# Estimates from a network trained on simulations for materials that may not exist (not first-principles results)

an ML model of the study of adsorption in HSE06+D4 (starting from r2SCAN's structures) predicts that the trigonal intermetallic Ba₅AgGa₂(0001) surface in P31m, #157 has an adsorption energy of N by HSE06+D4 of -1.00 eV.

ML-DFT (r2SCAN) gives rhombohedral intermetallic YSc₂MgPt₄ in R3̄m, #166 a formation energy of -1.17 eV per atom.

ML-r2SCAN+rVV10 gives 52SiO₂-35TiO₂-13B₂O₃ glass (mol%) (remark: a learned potential made the glass) a Young's modulus of 57 GPa.

ML-r2SCAN with HSE06 band edges gives the interface between NiGa and AlGaN₂(101̄0) (remark: this method failed a lab check) an electron barrier of 1.95 eV.